Surrogate-model predictions

ML-HSE06 run on OZn, beryllium-lithium pair (Be_Zn–Li_Zn) finished: binding energy of the complex (> 0 is attractive) for neutral defects = 0.52 eV
ML-estimated HSE06 run on GaN, chlorine-chlorine pair (Cl_N–Cl_N) (remark: shallow levels aren't counted) finished: (0/+2) level relative to the valence band maximum = 3.09 eV
ML-HSE06 run on Si, chlorine-manganese pair (Clᵢ–Mnᵢ) finished: binding energy of the complex (> 0 is attractive) for Clᵢ⁰ + Mnᵢ⁰ -> (Clᵢ–Mnᵢ)⁰ = 1.31 eV
ML-HSE06 run on rutile O₂Sn (P4₂/mnm), iron-hydrogen pair (Feᵢ–Hᵢ) finished: binding energy of the complex (> 0 is attractive) for Feᵢ⁺² + Hᵢ⁺¹ -> (Feᵢ–Hᵢ)⁺³ = -0.53 eV